Estimates, from a fitted model

# ML-estimated heat of formation [eV/atom]; ML-estimated highest zone-center phonon frequency [cm⁻¹]; ML-estimated incompressibility [gigapascals]
Al$_{2}$FeGa -0.28 410 107
CaNb$_{2}$Ag$_{2}$F$_{14}$ -2.95 690 32.7
FeNa$_{8}$TeO$_{8}$ -1.76 630 69
EuFeSe$_{3}$ -1.15 240 51
Sn$_{2}$O$_{3}$ -1.73 710 32.7
RbInSiO$_{4}$ -2.51 970 67
SbNO -0.48 940 27.8
Co4Sb 0.01 270 140